| Compound | Symmetry | System | Method | Remark | Result |
|---|---|---|---|---|---|
| glassy ZrAl (atomic ratio Zr:Al = 82:18) | - | - | ML-r2SCAN | a learned potential made the glass; the modulus is about 15% above a fully relaxed glass's | Young's modulus 80 GPa |
| AgCuInGaTe4 | I-4 | interstitial Al | an ML model of the study of a defect (r2SCAN+rVV10, against HSE06's band edges) | further charges may be stable | energy of formation of the defect with the Fermi energy at the gap centre, in the growth limit that favours it 2.73 eV |